Formula	Functional	Unrelaxed interfacial cleavage energy [J m-2]
1L-GeS in contact with RuO2(110)	ML-r²SCAN+rVV10	2.06
monolayer PtTe2 on ZrSiS	ML-r²SCAN+rVV10	0.33
monolayer SnSe on Ti3C2Cl2	ML-r²SCAN+rVV10	0.28
1L-GaTe in contact with TiSe2	ML-r²SCAN+rVV10	0.25
1L-α-In2Se3 (octahedral In down) in contact with Mg(10-10)	ML-r²SCAN+rVV10	2.40
1L-MoS2 in contact with NiTe2	ML-r²SCAN+rVV10	0.30
1L-ZrSe2 in contact with Fe(110)	ML-r²SCAN+rVV10	1.62
1L-α-In2Se3 (tetrahedral In down) in contact with Rh(111)	ML-r²SCAN+rVV10	1.24
monolayer MoS2 on PtTe	ML-r²SCAN+rVV10	0.33
1L-MoSi2N4 in contact with graphite	ML-r²SCAN+rVV10	0.35
1L-GaSe in contact with Ti3C2Cl2	ML-r²SCAN+rVV10	0.23
1L-GaSe in contact with PdTe2	ML-r²SCAN+rVV10	0.25
1L-GeSe in contact with Bi(0001)	ML-r²SCAN+rVV10	0.40
1L-ZrNCl in contact with Pb(100)	ML-r²SCAN+rVV10	0.28
1L-ZrSe2 in contact with Os(0001)	ML-r²SCAN+rVV10	1.47
1L-SnS in contact with Rh(110)	ML-r²SCAN+rVV10	3.75
1L-PdSe2 in contact with Fe(110)	ML-r²SCAN+rVV10	3.82
1L-PdS2 in contact with CoSi2(111)	ML-r²SCAN+rVV10	1.14
monolayer MoSi2N4 on NiAl(110)	ML-r²SCAN+rVV10	0.33
1L-GaSe in contact with TiN(100)	ML-r²SCAN+rVV10	0.59
1L-WSe2 in contact with CoSi2(111)	ML-r²SCAN+rVV10	0.38
1L-SnSe in contact with VS2	ML-r²SCAN+rVV10	0.42
1L-ZrS2 in contact with Sn(100)	ML-r²SCAN+rVV10	0.47
1L-PbI2 in contact with 1T-TaSe2	ML-r²SCAN+rVV10	0.21
1L-BiOCl in contact with NiSi2(111)	ML-r²SCAN+rVV10	0.25
monolayer PtTe2 on AuAl2(111)	ML-r²SCAN+rVV10	0.92
1L-Sb2Te3 in contact with VN(100)	ML-r²SCAN+rVV10	0.54
1L-phosphorene in contact with Mo(111)	ML-r²SCAN+rVV10	5.60
monolayer ZrS2 on Ir(111)	ML-r²SCAN+rVV10	1.67
1L-PtTe2 in contact with CoSi2(111)	ML-r²SCAN+rVV10	0.88
1L-Bi2Te3 in contact with IrTe2	ML-r²SCAN+rVV10	0.31
monolayer ZrS3 on Cu(100)	ML-r²SCAN+rVV10	2.07